Approximate values from a learned model for possibly hypothetical materials (not simulated directly):

Q: What does ML-r2SCAN meta-GGA give for K3V3AgTe7 (space group P-6m2, #187)?
A: The shear modulus G is 16 GPa.

Task: estimate the ML-r2SCAN meta-GGA result for Ca2Ir3Pt (space group R-3m, #166).
Answer: shear modulus G 74 GPa

Q: What does ML-r2SCAN meta-GGA give for Ca2BN (space group Cmcm, #63)?
A: The shear modulus G is 40 GPa.

Q: What does ML-r2SCAN meta-GGA give for LaYRe6 (space group P4/mmm, #123)?
A: The shear modulus G is 52 GPa.